Estimated by a model fitted to DFT

When Mg4Ta2O9(0001)/Sm2O2S(0001) is calculated with ML-r2SCAN+rVV10, the work of separation is 1.08 J/m².

We ran ML-r2SCAN+rVV10 on P42/mnm CoGa3(001) on P42/mnm MgH2(110) (remark: this method failed a lab check: work of separation) and found that its work of separation is 1.55 J/m².